Crystal, Symmetry, Method, Remark, Result
crystalline Tc on amorphous ZrO2, -, ML-r²SCAN, a learned potential made the glass; this method failed a lab check, effective work function 4.2 eV
CuTcF6, R-3m, ML-r²SCAN, -, electron effective mass 3 electron masses